Estimates for ideal, clean interfaces

Na2PtO2(001) (Immm) on a SrS(100) (Fm-3m) substrate by ML-r2SCAN+rVV10 => work of separation 0.4 J/m2